Values estimated by a neural network for possibly hypothetical materials.

a-Ta2O5–SiO2 (44.9 mol% Ta2O5, 55.1 mol% SiO2); ML-r²SCAN with HSE06's shift (remark: a learned potential made the glass; this method failed a lab check); predicted optical band gap Eg from the Tauc plot 4.96 eV
Ni-Zr compound NiZr4 (space group Ccce), (110)-oriented surface; ML-DFT-r2SCAN; workfunction 3.50 eV